Surrogate-model predictions

crystal & symmetry & system & theory & remark & result \\
\hline
diamond-cubic Ge & Fd-3m & Sb_Ge-C_i complex & surrogate HSE06 & shallow levels aren't counted & depth of the 0/-1 level below the CBM 0.08 eV \\
alpha-quartz SiO2 & P3221 & extra Li atom between lattice sites next to substitutional Cd on the Si site & ML-HSE06 & shallow levels aren't counted & transition level below conduction band (+1/0) 7.02 eV \\
crystalline InGaZnO4, with Ga and Zn ordered in rows & - & complex of substitutional Mg on the Ga sublattice and Na substituting for Zn & ML-estimated HSE06 & shallow levels aren't counted & +1/0 level below the conduction band minimum 2.79 eV \\
monoclinic ZrO2 & P21/c & Al on Zr's site next to interstitial O & ML-estimated HSE06 & shallow levels aren't counted & E_C − ε(+2/+1) 4.63 eV \\